ML-r2SCAN+rVV10 predicts that the interface between AgMg(110) and TiO2(110) (brookite structure) (remark: this method failed a lab check) has a work of separation of 1.3 J/m².